Estimated by a model fitted to DFT

monoclinic hafnium dioxide, N_{i}–N_{i} pair
functional: estimated HSE06
binding energy Eb (N_{i}[+] + N_{i}[+] -> (N_{i}–N_{i})[2+], positive means attraction): 1.54 eV

beta-gallia, W_{Ga}–Ge_{Ga} pair
functional: ML-predicted HSE06
binding energy Eb (Fermi level at the host's own trapped hole's level, positive means attraction): -1 eV

diamond cubic Si [Fd-3m], interstitial Cr next to interstitial Si
functional: ML-estimated HSE06
binding energy Eb (EF = Ev + Eg/2, positive means attraction): 1.54 eV

zinc-blende Si0.5Ge0.5 [F-43m, #216], Ge_{i}–C_{Si} pair, an ordered alloy
functional: surrogate HSE06
binding energy Eb (n-type limit, EF = Ec, positive means attraction): 1.02 eV

monoclinic zirconium oxide, v_{Zr}–Ga_{Zr} pair
functional: surrogate HSE06
binding energy Eb (Ga_{Zr}[-] + v_{Zr}[4-] -> (Ga_{Zr}–v_{Zr})[5-], positive means attraction): -0.16 eV

zinc-blende gallium(III) arsenide, Cl_{i}–Be_{i} pair
functional: ML-estimated HSE06
binding energy Eb (Be_{i}[2+] + Cl_{i}[+] -> (Be_{i}–Cl_{i})[3+], positive means attraction): -0.18 eV

wurtzite AlN [P63mc], Re on Al's site next to interstitial Be
functional: ML-HSE06
binding energy Eb (neutral defects, positive means attraction): 1.23 eV

periclase (magnesia), Cl_{i}–B_{Mg} pair
functional: estimated HSE06
binding energy Eb (B_{Mg}[+] + Cl_{i}[-] -> (B_{Mg}–Cl_{i})[0], positive means attraction): 2.69 eV

α-beryllia, La_{Be}–Ge_{Be} pair
functional: ML-HSE06
binding energy Eb (Ge_{Be}[2+] + La_{Be}[+] -> (Ge_{Be}–La_{Be})[3+], positive means attraction): -1.2 eV

2H-molybdenum(IV) sulfide [P63/mmc, #194], N_{i}–Cl_{S} pair
functional: estimated HSE06
binding energy Eb (neutral defects, positive means attraction): 0.95 eV

diamond (carbon), K_{i}–C_{i} pair
functional: ML-HSE06
binding energy Eb (C_{i}[2-] + K_{i}[+] -> (C_{i}–K_{i})[-], positive means attraction): 4.84 eV

hexagonal lanthanum(III) oxide, Y_{La}–B_{La} pair
functional: surrogate HSE06
binding energy Eb (B_{La}[2-] + Y_{La}[-] -> (B_{La}–Y_{La})[3-], positive means attraction): 0.26 eV

zinc blende ZnTe, defect pair of B replacing Zn and Cl replacing Te
functional: surrogate HSE06
binding energy Eb (neutral defects, positive means attraction): 1.75 eV

zircon-type hafnium orthosilicate, Si_{Hf}–C_{O} pair
functional: surrogate HSE06
binding energy Eb (n-type limit, EF = Ec, positive means attraction): -0.61 eV

h-BN [P63/mmc], Si on B's site next to Sr on B's site
functional: estimated HSE06
binding energy Eb (EF = Ev + Eg/2, positive means attraction): 1.55 eV

wurtzite ZnO [P63mc], P on O's site next to interstitial Cu
functional: ML-predicted HSE06
binding energy Eb (P_{O}[-] + Cu_{i}[+] -> (P_{O}–Cu_{i})[0], positive means attraction): 1.03 eV